Machine-learning estimates, not calculations

Crystal  Functional  Remark  Work of separation W_sep [J/m²]
CoSn(0001)/PtIn2(111) interface  ML-r2SCAN+rVV10  -  2.1
Cu3Au(111)/WSi2(001)  ML-r2SCAN+rVV10  this method has passed no lab check, and failed one on pairs that react  3.04
Pm-3m HoTl(100) on P63/mmc Ti(10-10)  ML-r2SCAN+rVV10  -  3.16
FePt(100)/Co2MnGa(110) interface  ML-r2SCAN+rVV10  -  4.42
Ti2AlC(0001)/Zr(0001) interface  ML-r2SCAN+rVV10  -  3.89
Pnma LaScO3(100) on F-43m BAs(110)  ML-r2SCAN+rVV10  -  1.29
P3121 Te(10-10) on Pa-3 PtAs2(100)  ML-r2SCAN+rVV10  -  0.9
TiB(001)/Cu2CdGeS4(010) interface  ML-r2SCAN+rVV10  this method failed a lab check: work of separation  2.73